## ordered Al0.125Ga0.875CuRhO4 (P-1), at 300 K
ML-r2SCAN+U results
median mean free path of heat-carrying phonons: 100 nm

## Eu2F3Br (P-3m1), at 300 K
ML-r²SCAN results
median mean free path of heat-carrying phonons: 12.5 nm

## C12H25NO13 (P1), at 300 K
ML-r2SCAN+U results
median mean free path of heat-carrying phonons: 7.9 nm

## Nd3LiSiSe7 (P63), at 300 K
ML-r2SCAN+rVV10 results
median mean free path of heat-carrying phonons: 33.0 nm

## ScGaHfO5 (P21/m), at 300 K
ML-r²SCAN results
median mean free path of heat-carrying phonons: 77 nm

## AuBe2InSe4 (I-42m), at 300 K
ML-r²SCAN results
median mean free path of heat-carrying phonons: 9.9 nm

## lead(II) squarate (I4/mcm), at 300 K
ML-r2SCAN+rVV10 results
median mean free path of heat-carrying phonons: 7.7 nm

## Ca2HfO4 (Fddd), at 300 K
ML-r²SCAN results
median mean free path of heat-carrying phonons: 30.2 nm